The (10-3) surface of TmAl3V12O36 in P21 (from the bulk band edges) was studied in ML-r2SCAN (remark: 4f levels left out), where its electron affinity equals 6.14 eV.
the (10-17) Lu3TiO6 surface in R-3 (from the bulk band edges) was studied in ML-HSE06, where its electron affinity equals 1.84 eV.